Machine-learning estimates, not calculations

MgPSe3(0001) grown on 4H SiC(0001)A by ML-predicted r2SCAN+rVV10 → separation work 0.86 J m⁻²
CoGe2(201) grown on LaCuO3(10-14) by ML-predicted r2SCAN+rVV10 → separation work 2.09 J m⁻²
cubic La(100) grown on Ca2Si(001) by ML-predicted r2SCAN+rVV10 (remark: this method failed a lab check: work of separation) → separation work 1.26 J m⁻²
Pnma PtSi(101) on Fm-3m Co2MnSn(111) by ML-predicted r2SCAN+rVV10 → separation work 3.8 J m⁻²
Pd4S(100) grown on SrCu2O2(100) by ML-predicted r2SCAN+rVV10 (remark: this method failed a lab check: work of separation) → separation work 2.05 J m⁻²
Cmcm Pd3Te2(110) on P63/mmc Re(10-10) by ML-predicted r2SCAN+rVV10 → separation work 3.28 J m⁻²
Ti2AlN(0001) grown on Rb2S(110) by ML-predicted r2SCAN+rVV10 (remark: this method failed a lab check: work of separation) → separation work 1.14 J m⁻²
Im-3m Li(111) on Cmcm CaTi2O4(001) by ML-predicted r2SCAN+rVV10 → separation work 1.42 J m⁻²